{"formula": "FrCrBr6", "sg": "Pc", "xc": "ML-r²SCAN+U", "hole mass [m_e]": 3.21}
{"formula": "BaMgW2O8", "sg": "P-3m1", "xc": "ML-DFT-r2SCAN", "hole mass [m_e]": 2.99}
{"formula": "nickel titanium oxide Ni₉TiO₁₁", "sg": "P4", "xc": "ML-r²SCAN+rVV10", "hole mass [m_e]": 2.47}
{"formula": "rubidium chromium fluoride Rb₂CrF₅", "sg": "P4/mmm", "xc": "ML-r²SCAN+U", "hole mass [m_e]": 20.7}
{"formula": "BaSc6MoH12Se3S4", "sg": "R-3m", "xc": "ML-DFT-r2SCAN", "hole mass [m_e]": 0.51}
{"formula": "Ba(OH)₂·3H₂O", "sg": "Pnma", "xc": "ML-r²SCAN+rVV10", "hole mass [m_e]": 9.9}
{"formula": "SrTl8PbI2Br4", "sg": "P21/c", "xc": "ML-r²SCAN+rVV10", "hole mass [m_e]": 0.308}
{"formula": "LaKTeS", "sg": "R3m", "xc": "ML-r²SCAN+rVV10", "hole mass [m_e]": 1.01}
{"formula": "Li₇N₂H", "sg": "R3̄m", "xc": "ML-DFT-r2SCAN", "hole mass [m_e]": 1.63}
{"formula": "B3In5O12", "sg": "Ia-3d", "xc": "ML-DFT-r2SCAN", "hole mass [m_e]": 8.1}
{"formula": "Np₃Rb₆GeCl₁₂F₈", "sg": "P2/m", "xc": "ML-r²SCAN+rVV10", "hole mass [m_e]": 18.9}
{"formula": "SrRu(SO4)2", "sg": "P-1", "xc": "ML-DFT-r2SCAN", "hole mass [m_e]": 8.3}
{"formula": "Rb2SnTe2", "sg": "Pm", "xc": "ML-r²SCAN+rVV10", "hole mass [m_e]": 1.36}
{"formula": "HfBa₂CN₄", "sg": "P4mm", "xc": "ML-DFT-r2SCAN", "hole mass [m_e]": 1.10}
{"formula": "Si₂Se₃", "sg": "C2", "xc": "ML-r²SCAN+rVV10", "hole mass [m_e]": 1.29}
{"formula": "ordered CsRb₀.₅K₀.₅TeO₃", "sg": "P3̄m1", "xc": "ML-DFT-r2SCAN", "hole mass [m_e]": 5.9}
{"formula": "Ge₁₁Cs₁₁N₅O₇", "sg": "P1̄", "xc": "ML-r²SCAN+rVV10", "hole mass [m_e]": 4.7}
{"formula": "ordered BaNa₀.₆Li₀.₄PSe₄", "sg": "Pnma", "xc": "ML-r²SCAN+rVV10", "hole mass [m_e]": 2.19}
{"formula": "SnGeTe2", "sg": "P21/m", "xc": "ML-DFT-r2SCAN", "hole mass [m_e]": 0.236}
{"formula": "C12K12F3NO3S", "sg": "P1", "xc": "ML-r²SCAN+rVV10", "hole mass [m_e]": 12.7}
{"formula": "Bi₄CdNpNa₂Se₁₀", "sg": "P1̄", "xc": "ML-r²SCAN+rVV10", "hole mass [m_e]": 1.64}
{"formula": "Ca₂SiO₄", "sg": "Pna2₁", "xc": "ML-DFT-r2SCAN", "hole mass [m_e]": 9.4}
{"formula": "Pb2EuLa3O8", "sg": "Pn-3m", "xc": "ML-DFT-r2SCAN", "hole mass [m_e]": 2.03}
{"formula": "yttrium technetium oxide Y₅Tc₂O₁₂", "sg": "C2/m", "xc": "ML-DFT-r2SCAN", "hole mass [m_e]": 7.1}
{"formula": "ZnSe2", "sg": "Pa-3", "xc": "ML-DFT-r2SCAN", "hole mass [m_e]": 0.46}
{"formula": "Fr2Dy2ZnIn2Se8", "sg": "P1", "xc": "ML-r²SCAN+rVV10", "hole mass [m_e]": 1.17}
{"formula": "ordered Sr₀.₅Ca₂.₅P₂", "sg": "C2/m", "xc": "ML-r²SCAN+rVV10", "hole mass [m_e]": 0.58}
{"formula": "Pt₂P₂O₇", "sg": "C2/c", "xc": "ML-DFT-r2SCAN", "hole mass [m_e]": 3.3}
{"formula": "Ag₆Ga₂Ba₃Po₃Se₆", "sg": "I4₁md", "xc": "ML-r²SCAN+rVV10", "hole mass [m_e]": 0.52}
{"formula": "BaAl2ZrO6", "sg": "Pbcn", "xc": "ML-DFT-r2SCAN", "hole mass [m_e]": 4.4}
{"formula": "Cs2ZnBr4", "sg": "Pnma", "xc": "ML-r²SCAN+rVV10", "hole mass [m_e]": 2.03}
{"formula": "RbCsTcCl6", "sg": "P-31c", "xc": "ML-r²SCAN+rVV10", "hole mass [m_e]": 18.3}